Predictions of a model fitted to DFT (not simulated directly):

[ML-r²SCAN] Ga3Ni5La2 (#72): lowest plasmon = 13 eV
[ML-r²SCAN] PtCo3Fe8Ti (#187): lowest plasmon = 13 eV
[ML-r²SCAN] ordered Zr0.1875Hf0.8125 (#38): lowest plasmon = 12 eV
[ML-r²SCAN] CaSr4Ba7 (#25): lowest plasmon = 6 eV
[ML-r²SCAN] YZr2O2 (#12): lowest plasmon = 12 eV
[ML-r²SCAN] Sc3P2S (#164): lowest plasmon = 9 eV
[ML-r²SCAN] Sn6Co6V6Mn2Tb (#156): lowest plasmon = 17 eV
[ML-r²SCAN] Ca8Fe3Pt2Rh4 (Pm-3m): lowest plasmon = 10 eV
[ML-r²SCAN+rVV10] Bi3Ni4Tl4Sb5 (#115): lowest plasmon = 14 eV
[ML-r²SCAN] Al3PtSc2 (#194): lowest plasmon = 16 eV
[ML-r²SCAN] Zn2CuSc3 (#65): lowest plasmon = 13 eV
[ML-r²SCAN] Zn2TiHfSi4 (#99): lowest plasmon = 18 eV
[ML-r²SCAN] FeLu (#221): lowest plasmon = 14 eV
[ML-r²SCAN] SiCoPtZn (#216): lowest plasmon = 19 eV
[ML-r²SCAN] CuYGe3 (#10): lowest plasmon = 16 eV
[ML-r²SCAN] AgLiLaGe2 (#119): lowest plasmon = 14 eV
[ML-r²SCAN+rVV10] Bi8Ge3Te4Se (#156): lowest plasmon = 15 eV
[ML-r²SCAN] ZnMg6Mn (#123): lowest plasmon = 12 eV
[ML-r²SCAN] Sc6Ge2PS3 (#12): lowest plasmon = 18 eV
[ML-r²SCAN] SnAuYCa (#216): lowest plasmon = 12 eV
[ML-r²SCAN] W2Ga2V3Ca7F2 (#12): lowest plasmon = 12 eV
[ML-r²SCAN] Au3AgAlSc3Ba2 (#82): lowest plasmon = 10 eV
[ML-r²SCAN+rVV10] TlCdSb (#2): lowest plasmon = 11 eV
[ML-r²SCAN] AlPdZr (#189): lowest plasmon = 15 eV
[ML-r²SCAN] Bi2Rh5La2 (#123): lowest plasmon = 12 eV
[ML-r²SCAN] Nb3TiSe4 (#221): lowest plasmon = 20 eV
[ML-r²SCAN] Mn6Fe16Pd15 (P42/mmc): lowest plasmon = 10 eV
[ML-r²SCAN] Ag2Au2Mg3 (#65): lowest plasmon = 8 eV
[ML-r²SCAN] La2Ag12Ga5 (R-3m): lowest plasmon = 10 eV
[ML-r²SCAN] Bi2NiGa2TiMg (#5): lowest plasmon = 15 eV
[ML-r²SCAN] ordered Ti0.5Zr0.5Y (#139): lowest plasmon = 12 eV
[ML-r²SCAN] CaMg2Si6Ni7 (#6): lowest plasmon = 18 eV